Predictions of a model fitted to DFT for known or invented materials:

We ran ML-HSE06 + SOC on GaSb/Al0.25Ga0.75Sb on InP0.625Sb0.375(001) (remark: this method failed a lab check) and found that its hole barrier from the first layer into the second is 0.12 eV.